Surrogate-model predictions

According to surrogate r2SCAN+rVV10, InTe (100) (Fm-3m) grown on SrPd5 (10-10) (P6/mmm) has a work of separation of 2.17 J/m^2.
At the surrogate r2SCAN+rVV10 level, Pt5Se4 (001) (P2_1/c) grown on TaSi2 (10-10) (P6_422) shows a work of separation of 2.57 J/m^2.
According to surrogate r2SCAN+rVV10, P21/c NdS2(100) on P4mm PbTiO3(100) has a work of separation of 1.4 J/m^2.
At the surrogate r2SCAN+rVV10 level, Pd (111) (Fm-3m) grown on YGe (111) (Cmcm) shows a work of separation of 3.53 J/m^2.